Machine-learning estimates for real and hypothetical materials (not first-principles results)

Q: What does ML-DFT (r2SCAN) give for amorphous SiO₂/HfO₂ with a mixed-oxide dipole layer (50% Be, 50% P) (remark: a learned potential made the glass; this method failed a lab check; the HfO2 is largely crystalline)?
A: The threshold shift is -0.133 V.

Q: What does ML-DFT (r2SCAN) give for the a-SiO₂/a-HfO₂ interface with Ac–Cs oxide interlayer (cation ratio 50:50, total cation dose 3.6×10¹⁴ cm⁻²) (remark: a learned potential made the glass; this method failed a lab check; the HfO2 is largely crystalline)?
A: The threshold shift is -1.309 V.

Task: estimate the ML-DFT (r2SCAN) result for amorphous SiO2/HfO2 with an oxide layer of 75% Pr and 25% Ga (remark: a learned potential made the glass; this method failed a lab check; the HfO2 is largely crystalline).
Answer: threshold shift -0.487 V

Q: What does ML-DFT (r2SCAN) give for amorphous SiO₂/HfO₂ with a mixed-oxide dipole layer (75% Lu, 25% Ac) (remark: a learned potential made the glass; this method failed a lab check; the HfO2 is largely crystalline)?
A: The threshold shift is -0.334 V.

Task: estimate the ML-DFT (r2SCAN) result for amorphous SiO₂/HfO₂ with a mixed-oxide dipole layer (75% La, 25% Eu) (remark: a learned potential made the glass; this method failed a lab check; the HfO2 is largely crystalline).
Answer: threshold shift -0.597 V

Task: estimate the ML-DFT (r2SCAN) result for amorphous SiO₂/HfO₂ with a mixed-oxide dipole layer (75% In, 25% Bi) (remark: a learned potential made the glass; this method failed a lab check; the HfO2 is largely crystalline).
Answer: threshold shift -0.348 V

Q: What does ML-DFT (r2SCAN) give for amorphous SiO₂/HfO₂ with a mixed-oxide dipole layer (50% B, 50% Po) (remark: a learned potential made the glass; this method failed a lab check; the HfO2 is largely crystalline)?
A: The threshold shift is -0.867 V.

Task: estimate the ML-DFT (r2SCAN) result for amorphous SiO₂/HfO₂ with a mixed-oxide dipole layer (75% Ba, 25% Sm) (remark: a learned potential made the glass; this method failed a lab check; the HfO2 is largely crystalline).
Answer: threshold shift -1.187 V

Q: What does ML-DFT (r2SCAN) give for amorphous SiO₂/HfO₂ with a mixed-oxide dipole layer (75% Ba, 25% Sr) (remark: a learned potential made the glass; this method failed a lab check; the HfO2 is largely crystalline)?
A: The threshold shift is -1.325 V.

Q: What does ML-DFT (r2SCAN) give for amorphous SiO₂/HfO₂ with a mixed-oxide dipole layer (50% Lu, 50% U) (remark: a learned potential made the glass; this method failed a lab check; the HfO2 is largely crystalline)?
A: The threshold shift is -0.103 V.

Task: estimate the ML-DFT (r2SCAN) result for amorphous SiO2/HfO2 with an oxide layer of 75% Po and 25% Zr (remark: a learned potential made the glass; this method failed a lab check; the HfO2 is largely crystalline).
Answer: threshold shift -0.782 V

Task: estimate the ML-DFT (r2SCAN) result for amorphous SiO₂/HfO₂ with a mixed-oxide dipole layer (75% Y, 25% Al) (remark: a learned potential made the glass; this method failed a lab check; the HfO2 is largely crystalline).
Answer: threshold shift -0.288 V

Q: What does ML-DFT (r2SCAN) give for amorphous SiO2/HfO2 with an oxide layer of 75% Bi and 25% Tc (remark: a learned potential made the glass; this method failed a lab check; the HfO2 is largely crystalline)?
A: The threshold shift is -0.555 V.

Task: estimate the ML-DFT (r2SCAN) result for amorphous SiO₂/HfO₂ with a mixed-oxide dipole layer (75% Ta, 25% C) (remark: a learned potential made the glass; this method failed a lab check; the HfO2 is largely crystalline).
Answer: threshold shift -0.316 V

Task: estimate the ML-DFT (r2SCAN) result for amorphous SiO₂/HfO₂ with a mixed-oxide dipole layer (75% Cs, 25% V) (remark: a learned potential made the glass; this method failed a lab check; the HfO2 is largely crystalline).
Answer: threshold shift -1.718 V

Q: What does ML-DFT (r2SCAN) give for a stack with Te oxide between amorphous SiO₂ and amorphous HfO₂ at a coverage of 10.9×10¹⁴ cations/cm² (remark: a learned potential made the glass; this method failed a lab check; the HfO2 is largely crystalline)?
A: The threshold shift is -0.913 V.

Task: estimate the ML-DFT (r2SCAN) result for amorphous SiO₂/HfO₂ with a mixed-oxide dipole layer (75% V, 25% Cs) (remark: a learned potential made the glass; this method failed a lab check; the HfO2 is largely crystalline).
Answer: threshold shift -0.878 V

Task: estimate the ML-DFT (r2SCAN) result for amorphous SiO2/HfO2 with an oxide layer of 75% Lu and 25% Ag (remark: a learned potential made the glass; this method failed a lab check; the HfO2 is largely crystalline).
Answer: threshold shift -0.592 V

Q: What does ML-DFT (r2SCAN) give for amorphous SiO₂/HfO₂ with a mixed-oxide dipole layer (75% Te, 25% Yb) (remark: a learned potential made the glass; this method failed a lab check; the HfO2 is largely crystalline)?
A: The threshold shift is -0.680 V.

Q: What does ML-DFT (r2SCAN) give for the a-SiO₂/a-HfO₂ interface with Tc–Y oxide interlayer (cation ratio 50:50, total cation dose 3.6×10¹⁴ cm⁻²) (remark: a learned potential made the glass; this method failed a lab check; the HfO2 is largely crystalline)?
A: The threshold shift is -0.296 V.

Q: What does ML-DFT (r2SCAN) give for amorphous SiO₂/HfO₂ with a mixed-oxide dipole layer (75% Po, 25% Sc) (remark: a learned potential made the glass; this method failed a lab check; the HfO2 is largely crystalline)?
A: The threshold shift is -0.777 V.

Task: estimate the ML-DFT (r2SCAN) result for amorphous SiO₂/HfO₂ with a mixed-oxide dipole layer (75% Sm, 25% Nd) (remark: a learned potential made the glass; this method failed a lab check; the HfO2 is largely crystalline).
Answer: threshold shift -0.520 V

Task: estimate the ML-DFT (r2SCAN) result for amorphous SiO₂/HfO₂ with a mixed-oxide dipole layer (50% Ra, 50% La) (remark: a learned potential made the glass; this method failed a lab check; the HfO2 is largely crystalline).
Answer: threshold shift -0.915 V

Task: estimate the ML-DFT (r2SCAN) result for a stack with Po oxide between amorphous SiO₂ and amorphous HfO₂ at a coverage of 3.6×10¹⁴ cations/cm² (remark: a learned potential made the glass; this method failed a lab check; the HfO2 is largely crystalline).
Answer: threshold shift -0.844 V